Estimates for ideal, clean interfaces

Crystal  Functional  Remark  Work of separation [J/m²]
Sb2Te (0001) [P-3m1]/Pd3B (001) [Pnma] interface  ML-estimated r²SCAN+rVV10  -  1.47
Pnma TiSi(001) on P63/mmc NbSe2(0001)  ML-estimated r²SCAN+rVV10  -  1.23
Pnma Nb2C(100) on P63mc BeO(10-10)  ML-estimated r²SCAN+rVV10  this method failed a lab check: work of separation  1.43
LuS (100) [Fm-3m]/DyH2 (110) [Fm-3m] interface  ML-estimated r²SCAN+rVV10  -  1.01
BaMoO3 (111) [Pm-3m]/Co (0001) [P63/mmc] interface  ML-estimated r²SCAN+rVV10  -  3.15
K2SO4 (100) [Pnma]/MgAl2C2 (0001) [P-3m1] interface  ML-estimated r²SCAN+rVV10  -  0.47
Hf2S (0001) [P63/mmc]/AgGaTe2 (110) [I-42d] interface  ML-estimated r²SCAN+rVV10  this method failed a lab check: work of separation  2.44
Im-3m Nb(110) on P-421m BaS3(101)  ML-estimated r²SCAN+rVV10  this method failed a lab check: work of separation  3.29
NbP (103) [I41md]/PtAl (110) [P213] interface  ML-estimated r²SCAN+rVV10  -  2.5
R-3m PtTe(0001) on Fm-3m PrH2(111)  ML-estimated r²SCAN+rVV10  -  1.51
BaSiF6 (11-20) [R-3m]/SrF2 (111) [Fm-3m] interface  ML-estimated r²SCAN+rVV10  -  0.49
Sn (101) [I41/amd]/PtO2 (100) [Pnnm] interface  ML-estimated r²SCAN+rVV10  this method failed a lab check: work of separation  2.85